Rough figures, taken from calculations and perturbed at random.

The transition level ε(+2/+1) measured from the VBM obtained with approximate PBE0 for the complex formed by a substitutional Ca impurity at the Y site and a substitutional Si impurity at the Y site (Ca_Y–Si_Y) in cubic Y2O3 (remark: the host may rearrange around Ca_Y–Si_Y(+2)) is 1.06 eV.
In the case of the complex formed by In at a substitutional site and In at a substitutional site (In_Ge–In_Ge) in diamond-cubic Ge, the transition level ε(0/-1) measured from the VBM from approximate DFT-r2SCAN is 0.72 eV.
The value we adopt for the approximate DFT-r2SCAN transition level ε(0/-1) measured from the VBM of the complex formed by a substitutional Ti impurity at the Al site and an interstitial H atom (Ti_Al–H_i) in α-Al2O3 (R-3c) is about 4.97 eV.
Our approximate DFT-r2SCAN estimate of the transition level ε(-2/-3) measured from the VBM for the complex formed by a substitutional B impurity at the C site and the Si vacancy (B_C–V_Si) in 4H-SiC (remark: B_C–v_Si(-2) can rearrange into a lower defect; B_C–v_Si can rearrange into a lower defect) is 1.97 eV.
The table lists the approximate DFT-HSE06 transition level ε(+3/+2) measured from the VBM for the complex formed by a substitutional C impurity at the O site and a substitutional Ca impurity at the Al site (C_O–Ca_Al) in alpha-Al2O3 (remark: the host may rearrange around C_O–Ca_Al(+2); the host may rearrange around C_O–Ca_Al(+3)) as 2.45 eV.
What does approximate DFT-HSE06 give for the transition level ε(+1/0) measured from the VBM of Zn on Ga's site next to Zn on Ga's site in β-Ga2O3 (C2/m) (remark: the host may rearrange around Zn_Ga–Zn_Ga(+1))? 0.87 eV.
Note that the approximate PBE0 transition level ε(+2/-2) measured from the VBM for the complex formed by a substitutional N impurity at the O site and a substitutional N impurity at the O site (N_O–N_O) in A-type La2O3 (remark: a level of N_O–N_O may be missing) is 3.62 eV.
In approximate DFT-HSE06, the transition level ε(+1/0) measured from the VBM associated with the complex formed by a substitutional Na impurity at the Mg site and the Mg vacancy (Na_Mg–V_Mg) in MgO (Fm-3m) is 0.6 eV.
When the complex formed by a substitutional C impurity at the Al site and a substitutional C impurity at the Al site (C_Al–C_Al) in α-Al2O3 (remark: C_Al–C_Al(-4) may not be converged) is treated with approximate DFT-r2SCAN, the transition level ε(-2/-4) measured from the VBM is about 5.34 eV.
The entry for the complex formed by a substitutional Mg impurity at the B site and the B vacancy (Mg_B–V_B) in h-BN (P63/mmc) (remark: Mg_B–v_B(+1) can rearrange into a lower defect; Mg_B–v_B(0) can rearrange into a lower defect; Mg_B–v_B(0) has rearranged away from the named sites; Mg_B–v_B can rearrange into a lower defect) records the approximate DFT-HSE06 transition level ε(+1/0) measured from the VBM as 0.45 eV.
The approximate PBE0 number for the transition level ε(+2/+1) measured from the VBM of the complex formed by a substitutional F impurity at the O site and a substitutional N impurity at the O site (F_O–N_O) in hexagonal La2O3 (remark: F_O–N_O(+2) has rearranged away from the named sites; the host may rearrange around F_O–N_O(+2); F_O–N_O(+1) is lower with its parts further apart) is 2.33 eV.
Checked the approximate DFT-HSE06 transition level ε(+1/0) measured from the VBM for the complex formed by a substitutional Hf impurity at the Al site and a substitutional Y impurity at the Al site (Hf_Al–Y_Al) in corundum (Al2O3) and got 6.54 eV.
With the approximate DFT-r2SCAN functional, the transition level ε(0/-1) measured from the VBM for the complex formed by a substitutional Ge impurity at the Al site and the O vacancy (Ge_Al–V_O) in corundum (Al2O3) (remark: Ge_Al–v_O can rearrange into a lower defect) works out to 4.99 eV.
